# Machine-learning estimates for possibly hypothetical materials (not simulated directly)

[ML-r2SCAN with HSE06 band edges] S3Tl3Y (space group P21/m), Y vacancy (V(Y)) (remark: further charges may be stable): charge-state transition level (+/0) referenced to the VBM = 0.08 eV
[ML-r²SCAN] DyTl(111) (space group Pm-3m): E_surf = 0.94 J/m^2
[ML-r²SCAN] Cs2BeAlTiO4(AsO4) (space group Pc): static ε_r = 8.0
[ML-r²SCAN] a-Ta0.42Zn0.35Ga0.23O1.745 (remark: a learned potential made the glass): static k value = 15.1
[ML-r2SCAN+rVV10] AcGeRbSe10Si3 (space group Cm), neutral Se vacancy (V(Se)), Se-rich: formation enthalpy = 1.22 eV
[ML-r²SCAN] Dy3Si4Sr(011) (space group Pmmn): energy of adsorption of CO (r²SCAN meta-GGA) = -1.52 eV
[ML-r2SCAN+rVV10] GaNbSb5Sr2Zn2 (space group Cmm2): formation energy from the elements = -0.48 eV/atom
[ML-r²SCAN] Ti2Si3O10 (space group Cmm2): predicted E_g = 2.59 eV